Task: estimate the ML-r²SCAN+rVV10 result for CdSiO3 (R-3).
Answer: isotope-pure κph at T = 300 K, averaged over directions (BTE, r2SCAN) 11.0 W m⁻¹ K⁻¹

Q: What does ML-r²SCAN give for the strontium yttrium ruthenium silicide SrYRu2Si2 (P4mm, no. 99)?
A: The formation energy per atom is -0.74 eV/atom.

Q: What does ML-r²SCAN give for a neutral sodium vacancy defect (Vac_{Na}) in Ba2Na2O2S4U (P-1, no. 2) (Na-rich)?
A: The ΔEf is 3.46 eV.

Q: What does ML-r²SCAN with HSE06 band edges give for phosphorus on the aluminum site (P_{Al}) in Al4As3P (P-43m, no. 215) (remark: further charges may be stable)?
A: The (0/-) thermodynamic transition level above the valence band edge is 2.02 eV.